Surrogate-model predictions

* rhombohedral KLaS2(0001) with a rhombohedral RbTbSe2(0001) overlayer: surrogate r2SCAN+rVV10 work of separation 1.19 J/m2
* trigonal CaIr2P2(10-10) with a tetragonal NbTe4(100) overlayer: surrogate r2SCAN+rVV10 (remark: this method failed a lab check: work of separation) work of separation 1.33 J/m2
* C2/m Nb6C5(110) on P63/mmc MnAs(10-11): surrogate r2SCAN+rVV10 work of separation 2.76 J/m2
* cubic Ag(100) with a hexagonal TaB2(10-11) overlayer: surrogate r2SCAN+rVV10 work of separation 2.17 J/m2
* cubic YB6(110) with a cubic Fe(110) overlayer: surrogate r2SCAN+rVV10 work of separation 3.54 J/m2
* tetragonal AgAlTe2(101) with a cubic VN(100) overlayer: surrogate r2SCAN+rVV10 (remark: this method failed a lab check: work of separation) work of separation 0.58 J/m2
* trigonal BaMg2P2(0001) with a hexagonal Nb2GaC(0001) overlayer: surrogate r2SCAN+rVV10 (remark: this method failed a lab check: work of separation) work of separation 2.02 J/m2
* cubic CoGa(110) with a cubic LuIr2(110) overlayer: surrogate r2SCAN+rVV10 work of separation 3.69 J/m2
* rhombohedral As(0001) with a hexagonal TaSi2(0001) overlayer: surrogate r2SCAN+rVV10 work of separation 1.3 J/m2
* MgWO4(010) (wolframite structure) with a Ca(111) overlayer: surrogate r2SCAN+rVV10 (remark: this method failed a lab check: a work of adhesion's change between two substrates) work of separation 1.21 J/m2
* P-3m1 HfTe2(0001) on F-43m BAs(111)B: surrogate r2SCAN+rVV10 (remark: this method failed a lab check: work of separation) work of separation 0.33 J/m2
* MoB2(10−14) (rhombohedral MoB2 structure) with an Y(0001) overlayer: surrogate r2SCAN+rVV10 (remark: this method has passed no lab check, and failed one on pairs that react) work of separation 3.62 J/m2
* tetragonal Nb5Te4(100) with a cubic Ir(100) overlayer: surrogate r2SCAN+rVV10 work of separation 2.07 J/m2
* cubic ScAl3(110) with a tetragonal TaO2(101) overlayer: surrogate r2SCAN+rVV10 work of separation 1.86 J/m2
* Pm-3m RbAu(100) on I-42m Cu2HgGeS4(001): surrogate r2SCAN+rVV10 work of separation 0.68 J/m2
* hexagonal Zn(10-10) with a tetragonal Pt2Si(112) overlayer: surrogate r2SCAN+rVV10 work of separation 2.43 J/m2
* PbWO4(101) (scheelite structure) with a Zr(0001) overlayer: surrogate r2SCAN+rVV10 (remark: this method failed a lab check: a work of adhesion's change between two substrates) work of separation 1.96 J/m2
* rhombohedral CaSnO3(01-12) with a hexagonal MoSe2(0001) overlayer: surrogate r2SCAN+rVV10 work of separation 0.42 J/m2
* P63/mmc TaS2(0001) on P6222 TaGe2(10-10): surrogate r2SCAN+rVV10 work of separation 1.67 J/m2
* P63mc AlN(10-10) on Imma BaPbO3(110): surrogate r2SCAN+rVV10 work of separation 2.13 J/m2
* Cmcm BaPd(010) on Fm-3m PtIn2(110): surrogate r2SCAN+rVV10 work of separation 1.41 J/m2
* Pbcn AlTaO4(010) on Pnnm PtO2(010): surrogate r2SCAN+rVV10 work of separation 1.15 J/m2
* Fm-3m VN(100) on P3121 Te(10-10): surrogate r2SCAN+rVV10 (remark: this method failed a lab check: work of separation) work of separation 0.74 J/m2
* tetragonal TiAl(110) with an orthorhombic Pd3Te2(110) overlayer: surrogate r2SCAN+rVV10 work of separation 3.14 J/m2
* orthorhombic Rh2O3(001) with a trigonal PbSb2O6(10-11) overlayer: surrogate r2SCAN+rVV10 work of separation 1.63 J/m2
* cubic NaCl(110) with a cubic ZrMo2(110) overlayer: surrogate r2SCAN+rVV10 (remark: this method failed a lab check: work of separation) work of separation 0.89 J/m2
* orthorhombic TlAgTe(100) with a tetragonal Ca2ZnN2(001) overlayer: surrogate r2SCAN+rVV10 work of separation 0.52 J/m2
* tetragonal CuAlS2(101) with a tetragonal Pa(110) overlayer: surrogate r2SCAN+rVV10 (remark: this method failed a lab check: work of separation) work of separation 2.17 J/m2
* orthorhombic FeAl6(001) with an orthorhombic HfSi2(021) overlayer: surrogate r2SCAN+rVV10 work of separation 2.53 J/m2
* tetragonal MnIr(112) with a hexagonal Tm(10-10) overlayer: surrogate r2SCAN+rVV10 work of separation 3.78 J/m2
* trigonal CaZn2P2(10-11) with a cubic V(100) overlayer: surrogate r2SCAN+rVV10 (remark: this method failed a lab check: work of separation) work of separation 2.63 J/m2
* Pm-3m ZrIr3(111) on I4/mcm W5Si3(101): surrogate r2SCAN+rVV10 work of separation 5.11 J/m2